Estimates, from a fitted model

At 300 K, GaSbSe₀.₃ has an ML-estimated energy gap of 0.76 eV.
At 300 K, SiAg₂S₃ (Cmc2₁) has an ML-estimated energy gap of 2.56 eV.
At 300 K, Y₂.₉₈La₀.₀₂FeGaS₇ has an ML-estimated energy gap of 1.51 eV.
At 300 K, CsZn₀.₀₁Hg₀.₉₉SbSe₃ has an ML-estimated energy gap of 1.39 eV.
At 300 K, CdCs₂S₄Ge has an ML-estimated energy gap of 3.32 eV.
At 300 K, Cs2DyAg3Te4 has an ML-estimated energy gap of 1.37 eV.
At 300 K, K₀.₀₆Na₀.₉₄Cl (Fm-3m) has an ML-estimated energy gap of 8.38 eV.
At 300 K, SmO₄S has an ML-estimated energy gap of 7.09 eV.